# Properties predicted by machine learning (not first-principles results)

We ran ML-r2SCAN on a neutral W vacancy defect (VW) in tetragonal WFe2Ir (space group P4/mmm) (W-rich growth conditions) and found that its formation energy is 1.9 eV.

We ran ML-r2SCAN on monoclinic TiNbO3N (space group P21) and found that its hole mass is 2.1 m_e.

When germanium-tellurium-sulfur glass (42 at.% Ge, 39 at.% Te and 19 at.% S) is calculated with ML-r2SCAN+rVV10 (remark: a learned potential made the glass), the density is 4.8 g/cm³.

We ran ML-r2SCAN+rVV10 with HSE06 band edges on P4/nmm SrHBr(001) on P41212 SiO2(101) and found that its valence offset (film less substrate) is 2.5 eV.